Output of a DFT surrogate for possibly hypothetical materials (not first-principles results)

We ran ML-r2SCAN on MgSO4 [F-43m] and found that its m_e* is 0.61 m_0.
When the (010) surface plane of CuO2Se [Cmcm, orthorhombic] is calculated with ML-r2SCAN+rVV10, the work function is 5.13 eV.